a-Hf0.6Sc0.4O1.8/4H-SiC insulator-semiconductor interface; ML-r²SCAN with hybrid band edges (remark: a learned potential made the glass; this method failed a lab check); conduction-edge offset (barrier for electrons): 0.8 eV
amorphous B0.9Al0.1O1.5 on GaN; ML-r²SCAN with hybrid band edges (remark: a learned potential made the glass; this method failed a lab check); conduction-edge offset (barrier for electrons): 4.7 eV
a-Si0.7Dy0.3O1.13N0.48/4H-SiC insulator-semiconductor interface; ML-r²SCAN with hybrid band edges (remark: a learned potential made the glass; this method failed a lab check; 4f levels left out); conduction-edge offset (barrier for electrons): 1.7 eV
a-Nd0.8Ti0.2O1.6/GaSb insulator-semiconductor interface; ML-r²SCAN with hybrid band edges (remark: a learned potential made the glass; this method failed a lab check; 4f levels left out); conduction-edge offset (barrier for electrons): 2.2 eV
a-Si0.7Be0.3O1.7/In2AsP insulator-semiconductor interface; ML-r²SCAN with hybrid band edges (remark: a learned potential made the glass; this method failed a lab check); conduction-edge offset (barrier for electrons): 4.8 eV
a-Ca0.9Hf0.1O1.1/SiGe3 insulator-semiconductor interface; ML-r²SCAN with hybrid band edges (remark: a learned potential made the glass; this method failed a lab check); conduction-edge offset (barrier for electrons): 1.9 eV
a-Nb0.9In0.1O2.4/InP insulator-semiconductor interface; ML-r²SCAN with hybrid band edges (remark: a learned potential made the glass; this method failed a lab check); conduction-edge offset (barrier for electrons): 1.3 eV
a-Si0.9Hf0.1O2/SiGe insulator-semiconductor interface; ML-r²SCAN with hybrid band edges (remark: a learned potential made the glass; this method failed a lab check); conduction-edge offset (barrier for electrons): 3.5 eV
a-Sn2Er2O7/4H-SiC insulator-semiconductor interface; ML-r²SCAN with hybrid band edges (remark: a learned potential made the glass; this method failed a lab check; 4f levels left out); conduction-edge offset (barrier for electrons): -1.1 eV
amorphous Y0.9Ti0.1O1.55 on SiGe; ML-r²SCAN with hybrid band edges (remark: a learned potential made the glass; this method failed a lab check); conduction-edge offset (barrier for electrons): 1.9 eV
a-Zn0.8Ge0.2O1.2/GaN insulator-semiconductor interface; ML-r²SCAN with hybrid band edges (remark: a learned potential made the glass; this method failed a lab check); conduction-edge offset (barrier for electrons): -0.1 eV
a-Be0.6Mg0.4O0.73N0.18/1L MoS2 insulator-semiconductor interface; ML-r²SCAN with hybrid band edges (remark: a learned potential made the glass; this method failed a lab check); conduction-edge offset (barrier for electrons): 3.2 eV